{"compound": "CaSc2P2", "space_group": "I4/mmm", "method": "ML-r2SCAN", "resistivity at 300 K [μΩ cm]": 41.1}
{"compound": "Pt3Si deposited on amorphous SiO2", "method": "ML-r2SCAN", "remark": "a learned potential made the glass; this method failed a lab check", "effective work function [eV]": 4.92}